ML estimates for known or invented materials (not first-principles results)

ML-r²SCAN run on Sc-Pd compound ScPd2 in #12 finished: absorption cross section per particle volume (C_abs/V) for a small sphere immersed in water, 700 to 1350 nm = 6.03 μm²/μm³
ML-r²SCAN run on Rh6Fe3Cr2Zn2Mn7 in #160 finished: absorption cross section per particle volume (C_abs/V) for a small sphere immersed in water, 700 to 1350 nm = 3.92 μm²/μm³
ML-r²SCAN run on CaAu8Pt3 in R3m finished: absorption cross section per particle volume (C_abs/V) for a small sphere immersed in water, 700 to 1350 nm = 4.86 μm²/μm³
ML-r²SCAN run on Y-Al-V-Zn compound Y3Al22V3Zn11 in #164 finished: absorption cross section per particle volume (C_abs/V) for a small sphere immersed in water, 700 to 1350 nm = 3.25 μm²/μm³
ML-r²SCAN run on zirconium magnesium phosphide Zr6MgP2 in #189 finished: absorption cross section per particle volume (C_abs/V) for a small sphere immersed in water, 700 to 1350 nm = 4.26 μm²/μm³
ML-r²SCAN run on Y2TaIn3Pd9Rh in Pmm2 finished: absorption cross section per particle volume (C_abs/V) for a small sphere immersed in water, 700 to 1350 nm = 5.18 μm²/μm³
ML-r²SCAN run on Pd4Y2Ge3Sb in #115 finished: absorption cross section per particle volume (C_abs/V) for a small sphere immersed in water, 700 to 1350 nm = 6.16 μm²/μm³
ML-r²SCAN run on Hf-Re-Pt compound HfRePt in #46 finished: absorption cross section per particle volume (C_abs/V) for a small sphere immersed in water, 700 to 1350 nm = 3.63 μm²/μm³